# Properties predicted by machine learning for materials that may not exist (not calculations)

[ML-RPBE] MgZn2Si6Ni3O18(10-1) (space group P21): E_ad of N using RPBE = 2.42 eV
[ML-r²SCAN] Fe4Be3Sn (space group P4/mmm), (112) surface: DFT-r2SCAN adsorption energy of atomic hydrogen = -0.77 eV